* Ag$_{2}$C$_{2}$O$_{4}$ [P2$_{1}$/c, monoclinic]: ML-r2SCAN+rVV10 (remark: without LO-TO splitting) top zone-centre optical mode 1658 cm⁻¹
* calcium ferrite-type SrIn$_{2}$O$_{4}$: ML-r²SCAN (remark: without LO-TO splitting) top zone-centre optical mode 607 cm⁻¹